Estimated by a model fitted to DFT

When P_S-F_i in 2H-MoS2 (space group P6_3/mmc, #194) is calculated with ML-estimated HSE (remark: shallow levels aren't counted), the transition level above valence band (-1/-2) is 0.43 eV.
When N_O-Be_i in HfO2 (space group Pca2_1, #29) is calculated with estimated HSE (remark: shallow levels aren't counted), the transition level below conduction band (+5/+3) is 4.81 eV.
We ran ML-HSE on Ge_Si-Cr_i in α-quartz SiO2 (space group P3_221, #154) and found that its binding energy (positive if they attract) (between neutral defects) is 0.92 eV.
We ran surrogate HSE on Y_Ga-F_i in GaN (remark: shallow levels aren't counted) and found that its transition level above valence band (0/-1) is 0.63 eV.
When Be on Si's site next to Ga on C's site in 4H-SiC (space group P63mc) is calculated with ML-estimated HSE (remark: shallow levels aren't counted), the transition level above valence band (+2/+1) is 0 eV.
When N_Si-K_i in Si is calculated with ML-predicted HSE (remark: shallow levels aren't counted), the transition level above valence band (+1/0) is 0.14 eV.
When C_O-Hf_Ce in cubic CeO2 is calculated with estimated HSE, the binding energy (positive if they attract) (between neutral defects) is 0.71 eV.
We ran ML-HSE on Ge_Zn-v_Zn in ZnO and found that its binding energy (positive if they attract) (Ge_Zn(+2) + v_Zn(0) → Ge_Zn–v_Zn(+2)) is 0.81 eV.